Surrogate-model predictions

We ran ML-r2SCAN+rVV10 on monoclinic ZnP$_{8}$Te (space group P2$_{1}$/m, no. 11) and found that its 11 component of the elastic stiffness tensor in Voigt notation is 74 GPa. When tetragonal TaMoZn$_{6}$ (space group P4/mmm, no. 123) is calculated with ML-r2SCAN meta-GGA, the solar energy absorption of an opaque layer is 51 %. We ran ML-r2SCAN with HSE06 band edges on a native O interstitial in triclinic ZrHf$_{3}$O$_{8}$ (space group P-1, no. 2) (in the growth limit that most favours this defect) (remark: further charges may be stable) and found that its formation energy E$_{f}$ of the defect with charge +2 for a Fermi level at the top of the valence band is 1.5 eV. We ran ML-r2SCAN+U shifted to the HSE06 gap on rhombohedral Rb$_{2}$LiAl$_{3}$F$_{12}$ (space group R-3m, no. 166) and found that its photovoltaic efficiency limit of a 0.5 μm film from direct optical transitions is 0 %. When monoclinic Sr$_{4}$SiGeO$_{8}$ (space group C2, no. 5) (300 K) is calculated with ML-r2SCAN meta-GGA, the median lifetime of the phonons responsible for heat conduction is 2.2 ps. We ran ML-r2SCAN + SOC on orthorhombic Sr$_{2}$In$_{5}$P$_{5}$ (space group Pnma, no. 62) and found that its conduction-band spin-splitting coefficient α is 0.000 eV Å. We ran ML-r2SCAN meta-GGA on tetragonal Cu$_{4}$FeIn$_{3}$Te$_{8}$ (space group P-4, no. 81) and found that its Θ$_{D}$ is 197 K. When tetragonal Hf$_{5}$Sb$_{3}$ (space group I4/mcm, no. 140) is calculated with ML-r2SCAN meta-GGA, the L* is 75. We ran ML-r2SCAN meta-GGA on orthorhombic Sr$_{2}$YCu$_{2}$CoO$_{7}$ (space group Fmmm, no. 69) and found that its mean-field transition temperature T$_{MF}$ is 648 K. We ran ML-r2SCAN + SOC on tetragonal TcRuO$_{4}$ (space group I4$_{1}$md, no. 109) and found that its conduction-band spin-splitting coefficient α is 0.115 eV Å. When tetragonal MnTe$_{2}$ (manganese ditelluride) (space group I4/mcm, no. 140) is calculated with ML-r2SCAN+rVV10, the universal anisotropy index (5G_V/G$_{R}$ + K$_{V}$/K$_{R}$ − 6) is 0.6. When rhombohedral Zn$_{3}$IrB$_{3}$ (space group R-3, no. 148) is calculated with ML-r2SCAN meta-GGA, the ħω_p,min is 2.3 eV.